Surrogate-model predictions

Within ML-predicted r2SCAN+rVV10, P63/mmc Ta2GaC(0001) on Pna21 CdP2(100) (remark: this method failed a lab check: work of separation) is found to have a W_sep of 2.5 J m-2.
Within ML-predicted r2SCAN+rVV10, the Nd2O2Se (01-11) (P-3m1)/ZnCl2 (100) (Pna2_1) interface is found to have a W_sep of 0.9 J m-2.
the Mg (0001) (P6_3/mmc)/ZrTe (10-11) (P-6m2) interface was studied in ML-predicted r2SCAN+rVV10, where its W_sep equals 1.4 J m-2.
Within ML-predicted r2SCAN+rVV10, the NiAs (10-10) (P6_3/mmc)/TaRu (101) (P4/mmm) interface is found to have a W_sep of 3.2 J m-2.
the Ti2AlC (0001) (P6_3/mmc)/BaNbO3 (110) (Pm-3m) interface was studied in ML-predicted r2SCAN+rVV10, where its W_sep equals 2.6 J m-2.
Within ML-predicted r2SCAN+rVV10, the PtP2 (100) (Pa-3)/CuBr (110) (F-43m) interface is found to have a W_sep of 0.9 J m-2.
the Ca (111)/corundum-structured In2O3 (0001) interface was studied in ML-predicted r2SCAN+rVV10 (remark: this method failed a lab check: a work of adhesion's change between two substrates), where its W_sep equals 3 J m-2.
the CuPd (110)/LaScO3 (010) interface was studied in ML-predicted r2SCAN+rVV10 (remark: this method failed a lab check: a work of adhesion's change between two substrates), where its W_sep equals 1.4 J m-2.
P4/mbm Nb3Si2(110) on Fd-3m LaPt2(110) was studied in ML-predicted r2SCAN+rVV10, where its W_sep equals 3.9 J m-2.
Fd-3m HfMo2(100) on Fm-3m ZrB12(100) was studied in ML-predicted r2SCAN+rVV10, where its W_sep equals 6.3 J m-2.
Within ML-predicted r2SCAN+rVV10, the TiSi2 (021) (Cmcm)/Y3TaO7 (100) (C222_1) interface (remark: this method failed a lab check: work of separation) is found to have a W_sep of 1.3 J m-2.
Within ML-predicted r2SCAN+rVV10, the CoAl (110)/BaO-terminated BaSnO3 (001) interface (remark: this method failed a lab check: a work of adhesion's change between two substrates) is found to have a W_sep of 0.8 J m-2.
the Ta2N (0001) (P-31m)/V2GaC (0001) (P6_3/mmc) interface was studied in ML-predicted r2SCAN+rVV10, where its W_sep equals 6.6 J m-2.
Within ML-predicted r2SCAN+rVV10, the TaN (11-20) (P-6m2)/BeTe (111)A (F-43m) interface (remark: this method failed a lab check: work of separation) is found to have a W_sep of 1.8 J m-2.
Pnma NiGe(011) on I4/mcm Nb5Si3(100) was studied in ML-predicted r2SCAN+rVV10, where its W_sep equals 3.4 J m-2.
the V3S (101) (I-42m)/ZnSb2O6 (101) (P4_2/mnm) interface was studied in ML-predicted r2SCAN+rVV10 (remark: this method failed a lab check: work of separation), where its W_sep equals 3.5 J m-2.
the Ho (10-11) (P6_3/mmc)/SrAg5 (10-10) (P6/mmm) interface was studied in ML-predicted r2SCAN+rVV10, where its W_sep equals 2.4 J m-2.
the CuI (111)B (F-43m)/Sb2TeSe2 (0001) (R3m) interface was studied in ML-predicted r2SCAN+rVV10, where its W_sep equals 0.3 J m-2.
Within ML-predicted r2SCAN+rVV10, the W5Si3 (101) (I4/mcm)/Pt3Si (11-1) (C2/m) interface is found to have a W_sep of 3.9 J m-2.
Within ML-predicted r2SCAN+rVV10, the FeBO3 (10-11) (R-3c)/ZnSb2O6 (101) (P4_2/mnm) interface is found to have a W_sep of 1.3 J m-2.
the Sr (001)/B-terminated ZrB2 (0001) interface was studied in ML-predicted r2SCAN+rVV10 (remark: this method has passed no lab check, and failed one on pairs that react), where its W_sep equals 3 J m-2.
Within ML-predicted r2SCAN+rVV10, the TiN (100) (Fm-3m)/VH2 (111) (Fm-3m) interface is found to have a W_sep of 1.6 J m-2.
Sr(111) on Zr-ended Zr2SnC(0001) (211 MAX structure) was studied in ML-predicted r2SCAN+rVV10 (remark: this method has passed no lab check, and failed one on pairs that react), where its W_sep equals 1.6 J m-2.
Within ML-predicted r2SCAN+rVV10, the Pd (111)/LaInO3 (100) interface (remark: this method failed a lab check: a work of adhesion's change between two substrates) is found to have a W_sep of 1.6 J m-2.